# Output of a DFT surrogate (not simulated directly)

1. Ba3(P2S6)S (P63), (12-30) surface, from the bulk band edges: ML-r2SCAN+rVV10 ionization potential 5.26 eV
2. Ga2SbAs (P-4m2, tetragonal), (102) facet, from the bulk band edges: ML-r2SCAN+rVV10 ionization potential 4.76 eV